However they are worded, all statements below give machine-learned estimates of the named method's results, not calculations or measurements. Some random noise has been added.

Density functional theory with ML-estimated HSE06 puts the defect-pair binding energy for the first-neighbour pair formed by the Y-on-Ge substitution and one Pd atom in an interstitial position in SiGe, ordered as zinc blende (the real alloy is random) (remark: all defects neutral) at 1.96 eV.
In ML-estimated HSE06, the defect binding energy (pair and separate parts all uncharged, positive means bound) associated with a defect pair in SiGe, ordered as zinc blende (the real alloy is random) with one Be atom in place of a host Ge atom next to one N atom in an interstitial position is about 2.3 eV.
Density functional theory with ML-estimated r2SCAN+rVV10 puts the relaxed work of separation (impurity left on the energetically preferred surface) for Cu(001) on B-ended TiB2(0001) (aluminium diboride structure) with 5.1e14 C atoms per square centimetre between them (remark: this method has passed no lab check, and failed one on pairs that react) at 3.3 J/m².
For reference, the ML-estimated HSE06 defect-defect binding energy for a single Mn interstitial directly beside interstitial C in SnO (remark: all defects neutral) is 1.6 eV.
Modelling germanium containing interstitial Ag attached to a complex of one vacancy and three Sb on adjoining lattice sites (remark: all defects neutral) with ML-estimated HSE06, one finds that the binding energy of the added interstitial is 2.39 eV.
In the ML-estimated HSE06 description of a defect pair in SiGe, ordered as zinc blende (the real alloy is random) with Be substituting for Si next to the S-on-Si substitution, the defect binding energy (pair and separate parts all uncharged, positive means bound) is about 1.5 eV.
In this work, the pair dissociation energy (energy needed to split the neutral pair into isolated neutral defects) for the nearest-neighbour configuration of one Ta atom in place of a host Si atom and one B atom in an interstitial position in SiGe, ordered as zinc blende (the real alloy is random) at the ML-estimated HSE06 level is 1.9 eV.
Our ML-estimated r2SCAN estimate of the relaxed work of separation (impurity left on the energetically preferred surface) for Pd(111) deposited over B impurities at 4.5e14 cm⁻² on Si3N4(10-10) (β-silicon nitride structure) (remark: not checked against measurements) is 3.15 J/m².
Method: ML-estimated r2SCAN; property: dopant segregation energy (positive if the dopant prefers the semiconductor interior to every interface site); structure: a single S atom replacing Si at the interface between Zn and SiGe(110) (remark: an idealized interface); value: -2.7 eV.
System: NiSi on SiGe(001) with Zn occupying one Si site at the interface (remark: an idealized interface); functional: ML-estimated r2SCAN; dopant segregation energy (positive if the dopant prefers the semiconductor interior to every interface site): -1.0 eV.
According to ML-estimated HSE06, the complex binding energy (sum of the two neutral formation energies minus that of the neutral pair) for a pair of adjacent defects in GaSb comprising Pd substituting for Ga and the Ag interstitial equals 0.7 eV.
